Surrogate-model predictions

hexagonal La2O3 (P-3m1, no. 164), substitutional C on the La site next to the Be interstitial
functional: estimated HSE06
association energy for C_{La}⁺¹ + Be_{i}⁰ → (C_{La}-Be_{i})⁺¹ (positive = bound): 2.05 eV

monoclinic HfO2, H interstitial next to the Mn interstitial
functional: surrogate HSE06
association energy for H_{i}⁺¹ + Mn_{i}⁰ → (H_{i}-Mn_{i})⁺¹ (positive = bound): 0.33 eV

ordered Hf0.5Zr0.5O2 (Pc, no. 7), substitutional C on the Zr site next to substitutional W on the Hf site, ordered arrangement of the alloy atoms
functional: ML-estimated HSE06
association energy for C_{Zr}⁰ + W_{Hf}⁺¹ → (C_{Zr}-W_{Hf})⁺¹ (positive = bound): 0.84 eV

MgO (Fm-3m), Ge on Mg's site next to interstitial N
functional: ML-HSE06
association energy for neutral defects (positive = bound): 2.43 eV